Surrogate-model predictions

ML-estimated r2SCAN+rVV10 run on TaIr₃ (110) grown on SrHg (110) finished: work of interfacial separation = 3.2 J m-2
ML-estimated r2SCAN+rVV10 run on CuZn (110)–RuO₂ (110) (rutile structure) interface (remark: this method has passed no lab check, and failed one on pairs that react) finished: work of separation (WoS) = 2 J m-2